Approximate values from a learned model (not first-principles results).

Compound & Theory & Interfacial energy [J/m^2] \\
\hline
ZrOs on InAlAs2(110) & ML-DFT (r2SCAN) & 0.62 \\
GaN (000$\bar{1}$) covered by TiPdGe & ML-DFT (r2SCAN) & 0.17 \\
Zr2Ag on InGaP2(110) & ML-DFT (r2SCAN) & -1.43 \\
CdZnTe$_{2}$ (001) covered by YIr & ML-DFT (r2SCAN) & -0.27 \\
Si (100) covered by MoNi$_{3}$, with segregated Ca & ML-DFT (r2SCAN) & -0.34 \\
YNi3 on AlGaN2(0001) & ML-DFT (r2SCAN) & 0.92 \\
F-terminated diamond (110) covered by Er$_{3}$Si$_{5}$ & ML-DFT (r2SCAN) & -4.43 \\
ZnSe (110) covered by V$_{3}$Pd & ML-DFT (r2SCAN) & 0.94 \\